| compound | symmetry | system | theory | remark | result |
|---|---|---|---|---|---|
| KTlF4 | C2/c | F vacancy | ML-r2SCAN with HSE06 band edges | further charges may be stable | transition level below conduction band (0/-1) 0.78 eV |
| CCr2Mg2Y2 | C2/m | - | ML-r²SCAN | - | cohesive energy 3.86 eV/atom |
| CoFe5Mn2V | R-3m | - | ML-r²SCAN | - | daylight through a 10 nm film 19.2 % |
| strontium copper tetrasilicate (SrCuSi4O10) | P4/ncc | neutral O vacancy (V_O), oxygen chemical potential at its upper limit | ML-r²SCAN | - | change of net moment -0.01 μB |
| ordered Rb0.5Cs0.5SnAl | P3m1 | - | ML-r2SCAN+rVV10 | - | hole mass (in the ab plane) 0.31 m_e |
| Ag5Au4Cu2 | C2/m | - | ML-r²SCAN | - | reflectance (550 nm) 76.3 % |
| HgNaSb | C2/m | - | ML-r²SCAN | - | daylight through a 10 nm film 24.9 % |
| Ir3SbZr2 | Cmcm | - | ML-r²SCAN | - | interband ε2 (0.75 eV) 37.3 |
| Pd5SiSr3 | Imma | - | ML-r²SCAN | - | plasmonic quality −ε1/ε2 at 633 nm 0.14 |
| AuNaP2 | Cc | - | ML-r²SCAN | - | r2SCAN gap without the coupling 0.60 eV |
| MgN2Se2Th2 | C2/m | - | ML-r²SCAN | - | r2SCAN gap without the coupling 2.09 eV |
| AgSe2Y3 | P-3m1 | - | ML-r²SCAN | - | width of hyperbolic range 0.000 eV |
| MgNiGe2O6 | C2/c | - | ML-r2SCAN+U shifted to the HSE06 gap | - | birefringence at long wavelengths 0.034 |
| Ag2Bi3Ga5In8 | P2_1/m | - | ML-r²SCAN | - | interband ε2 (2 eV) 26.0 |
| AlAsBaO5 | P-1 | temperature: 300 K | ML-r²SCAN | - | median speed (heat carriers) 2.74 km/s |
| ordered Rb0.25K0.25Cs0.5Li3SiO4 | Cc | - | ML-r2SCAN+SOC | - | valence spin splitting 0.05 meV |
| Au3F11Hg2Na2Se3 | P1 | - | ML-r²SCAN | - | highest polar longitudinal frequency 579 cm-1 |
| ordered Mg0.5Zn0.5S | Pmc2_1 | - | ML-r2SCAN shifted to the HSE06 gap | - | refractive index at 589 nm (along c) 2.19 |
| H3KO | Pmc2_1 | - | ML-r2SCAN+rVV10 shifted to the HSE06 gap | - | birefringence at 589 nm 0.039 |
| ordered AgAlTe0.5S1.5 | C2 | Te-on-Al antisite (Te_Al), at the allowed chemical potentials that minimize its formation energy | ML-r2SCAN with HSE06 band edges | further charges may be stable | formation energy with Fermi level at valence band top (charge +2) 1.33 eV |
| Al2CuRh4Sc | P4/mmm | - | ML-r²SCAN | - | reflectance (550 nm) 52.1 % |
| BeO6Sr2W | Cm | - | ML-r²SCAN | - | ionic permittivity 19.5 |
| C20H32MnN6O12 | P-1 | - | ML-r²SCAN | - | highest longitudinal phonon frequency at gamma 3497 cm-1 |
| Zn2ZrO4 | P4122 | - | ML-r²SCAN | - | largest longitudinal g 1 mV m/N |
| AlFeNa2O4 | P-3m1 | - | ML-r2SCAN+U | - | vibrational free energy (1000 K) -186 meV/atom |
| V2Sn3Sb | Fmm2 | - | ML-r²SCAN | - | largest atomic moment 1.53 μB |
| AlBCaO4 | Cm | - | ML-r²SCAN | - | electron polaron mass 0.88 m_e |
| bismuth disulfide (BiS2) | Cmc2_1 | - | ML-r²SCAN | - | mean longitudinal polar phonon 24.0 meV |
| O5SnSrTi | C2/c | - | ML-r2SCAN+SOC | - | valence spin splitting 0.00 meV |
| Cs2KP | Cmcm | - | ML-r2SCAN+rVV10 | - | Young's modulus 16.7 GPa |
| Al3CuGe2ScSn2 | Amm2 | - | ML-r²SCAN | - | resistivity times mean free path 17.6 ×10⁻¹⁶ Ω m² |
| Nb2O10SeTi | Fd-3m | - | ML-r²SCAN | - | mean longitudinal polar phonon 82.1 meV |